Estimates from a network trained on simulations for real and hypothetical materials (not calculations):

[ML-r²SCAN+rVV10] monoclinic La(NH3)Br3 (space group P2_1): 33 component of the elastic stiffness tensor in Voigt notation = 33 GPa
[ML-r²SCAN] orthorhombic Ba3Mg5Zn6B2IrAu3 (space group Imm2): 33 component of the elastic stiffness tensor in Voigt notation = 81 GPa
[ML-r²SCAN] orthorhombic TiPt6Co5 (space group Immm): 33 component of the elastic stiffness tensor in Voigt notation = 337 GPa
[ML-r²SCAN] rhombohedral MgAlF6 (space group R-3): 33 component of the elastic stiffness tensor in Voigt notation = 106 GPa
[ML-r²SCAN+U] triclinic HfMg4Nb4NiO16 (space group P1): 33 component of the elastic stiffness tensor in Voigt notation = 257 GPa
[ML-r²SCAN] monoclinic Sr3Ca3Cu4Ni8 (space group C2/m): 33 component of the elastic stiffness tensor in Voigt notation = 110 GPa
[ML-r²SCAN+rVV10] orthorhombic BaAlTe2 (space group Pmn2_1): 33 component of the elastic stiffness tensor in Voigt notation = 47 GPa
[ML-r²SCAN] tetragonal CaRuIrAs2 (space group I-4m2): 33 component of the elastic stiffness tensor in Voigt notation = 80 GPa
[ML-r²SCAN] tetragonal Ba2Cu2SeOF2 (space group P4mm): 33 component of the elastic stiffness tensor in Voigt notation = 88 GPa
[ML-r²SCAN] orthorhombic SrCa2AsP3Pd (space group Imm2): 33 component of the elastic stiffness tensor in Voigt notation = 110 GPa
[ML-r²SCAN] Y4Sc2PdAl (space group R-3m): 33 component of the elastic stiffness tensor in Voigt notation = 103 GPa
[ML-r²SCAN] orthorhombic Li2Rh3Ge2 (space group Pbam): 33 component of the elastic stiffness tensor in Voigt notation = 227 GPa
[ML-r²SCAN] Ti4Cr3Ir (space group P42/nbc): 33 component of the elastic stiffness tensor in Voigt notation = 241 GPa
[ML-r²SCAN+U] Mn10Si3O16 (space group R-3m): 33 component of the elastic stiffness tensor in Voigt notation = 262 GPa
[ML-r²SCAN+rVV10] Ba2SrSnS4 (space group I41md): 33 component of the elastic stiffness tensor in Voigt notation = 91 GPa
[ML-r²SCAN] tetragonal VN5W2 (space group I4/mmm): 33 component of the elastic stiffness tensor in Voigt notation = 450 GPa
[ML-r²SCAN] rhombohedral SnTa3(PPo4)6 (space group R3): 33 component of the elastic stiffness tensor in Voigt notation = 44 GPa
[ML-r²SCAN+U] monoclinic V4OF11 (space group C2): 33 component of the elastic stiffness tensor in Voigt notation = 106 GPa
[ML-r²SCAN] tetragonal MgAg6Ga (space group P4/mmm): 33 component of the elastic stiffness tensor in Voigt notation = 106 GPa
[ML-r²SCAN] tetragonal ZrCu6Ga6 (space group P4/mmm): 33 component of the elastic stiffness tensor in Voigt notation = 204 GPa
[ML-r²SCAN] monoclinic Bi2Ti2C3 (space group C2/m): 33 component of the elastic stiffness tensor in Voigt notation = 89 GPa
[ML-r²SCAN] tetragonal Y7Sc8MnGa2F (space group I-4m2): 33 component of the elastic stiffness tensor in Voigt notation = 84 GPa
[ML-r²SCAN] tetragonal Mg2AgHg8 (space group P4/nbm): 33 component of the elastic stiffness tensor in Voigt notation = 60 GPa
[ML-r²SCAN+rVV10] monoclinic ZnTiO3 (space group P2_1/m): 33 component of the elastic stiffness tensor in Voigt notation = 117 GPa